Estimates for ideal, clean interfaces

At the estimated r2SCAN+rVV10 level, P4/mmm PdHg(110) on P-3m1 HfS2(0001) (remark: this method failed a lab check: work of separation) shows a work of separation of 0.49 J m-2.
At the estimated r2SCAN+rVV10 level, Ta(110) on top of rock salt-type NbC(001) (remark: this method has passed no lab check, and failed one on pairs that react) shows a work of separation of 3.94 J m-2.
According to estimated r2SCAN+rVV10, a P4/nmm TaMoN(001)/R3c BiFeO3(11-20) junction (remark: this method failed a lab check: work of separation) has a work of separation of 2.03 J m-2.
At the estimated r2SCAN+rVV10 level, a R-3m Sr2NI(0001)/I4/mmm Pr2O2Te(101) junction shows a work of separation of 0.25 J m-2.
According to estimated r2SCAN+rVV10, a Pnma TiSi(210)/Fm-3m Co(111) junction has a work of separation of 3.87 J m-2.
According to estimated r2SCAN+rVV10, an I4/mcm CoSn2(100)/P63/mmc Mo2GaC(0001) junction has a work of separation of 3.1 J m-2.
According to estimated r2SCAN+rVV10, P21/c La2SiO5(010) on Cmce Ba5Sb4(201) has a work of separation of 1.15 J m-2.
At the estimated r2SCAN+rVV10 level, a Pm-3m NiAl(111)/Fm-3m VN(100) junction shows a work of separation of 2.3 J m-2.
At the estimated r2SCAN+rVV10 level, a P4/mmm MnPt(001)/Fdd2 Sr3P4(110) junction (remark: this method failed a lab check: work of separation) shows a work of separation of 2.17 J m-2.
At the estimated r2SCAN+rVV10 level, a Pnma BaCu2S2(001)/P63mc PbI2(0001) [4H polytype] junction shows a work of separation of 0.36 J m-2.
At the estimated r2SCAN+rVV10 level, a Pmmn TaNi3(010)/R-3m RbTbSe2(0001) junction (remark: this method failed a lab check: work of separation) shows a work of separation of 0.61 J m-2.
According to estimated r2SCAN+rVV10, a R-3m NaYS2(0001)/P63/mmc MoTe2(0001) junction has a work of separation of 0.27 J m-2.
According to estimated r2SCAN+rVV10, an I-42d ZnSnAs2(100)/P-4m2 AlGaAs2(100) [zincblende (110)] junction has a work of separation of 1.12 J m-2.
At the estimated r2SCAN+rVV10 level, P4/mmm TaRu(111) on Fddd TiSi2(001) shows a work of separation of 4.31 J m-2.
At the estimated r2SCAN+rVV10 level, Zn(0001) on HfO2(210) (polar orthorhombic hafnia structure) (remark: this method failed a lab check: a work of adhesion's change between two substrates) shows a work of separation of 0.83 J m-2.
At the estimated r2SCAN+rVV10 level, an I4/mmm Y2BiO2(001)/Pnma Ir2Si(100) junction shows a work of separation of 3.17 J m-2.
According to estimated r2SCAN+rVV10, a Pm-3m HoTl(110)/Pm-3m YbHg(111) junction has a work of separation of 1.82 J m-2.
According to estimated r2SCAN+rVV10, a Fm-3m ScAs(100)/I-42d ZnSnP2(100) junction (remark: this method failed a lab check: work of separation) has a work of separation of 0.66 J m-2.
According to estimated r2SCAN+rVV10, a Pnma CoB(210)/Pm-3m SrTiO3(100) junction (remark: this method failed a lab check: work of separation) has a work of separation of 1.52 J m-2.
According to estimated r2SCAN+rVV10, a P63/mmc Re(0001)/Fd-3m Bi2Ru2O7(110) junction has a work of separation of 3.3 J m-2.
At the estimated r2SCAN+rVV10 level, Pm-3m Sr3SnO(110) on Ia-3 Lu2O3(110) (remark: this method failed a lab check: work of separation) shows a work of separation of 1.18 J m-2.
According to estimated r2SCAN+rVV10, a Fm-3m Mg2Sn(110)/Fddd Sc2Te3(001) junction has a work of separation of 0.6 J m-2.
At the estimated r2SCAN+rVV10 level, Im-3m Nb(110) on Pm-3m NdCd(111) shows a work of separation of 2.69 J m-2.
At the estimated r2SCAN+rVV10 level, a P63/mcm Ti5Si3(0001)/P-3m1 Ti2O(0001) junction shows a work of separation of 4.34 J m-2.